Machine-learning estimates, not calculations

{"formula": "MgO", "sg": "Fm-3m", "case": "Te migration by the vacancy mechanism, rock-salt, on O's site, paired with a vacancy of O, charge 0", "xc": "ML-HSE06", "migration barrier [eV]": 4.81}